# Approximate values from a learned model for known or invented materials

Calculations on amorphous Hf₅₄B₂₄Zr₂₂ with ML-r²SCAN (remark: a learned potential made the glass) yield a formation energy of -0.15 eV/atom.